Crystal & Method & Remark & Effective work function [eV] \\
\hline
interface between Co$_{3}$Nb and ZrO$_{2}$ & ML-r2SCAN & a learned potential made the glass; this method failed a lab check & 4.20 \\
Pt3Sr on amorphous HfO2 with 2 O/nm² between them & ML-r2SCAN & a learned potential made the glass; this method failed a lab check & 4.45 \\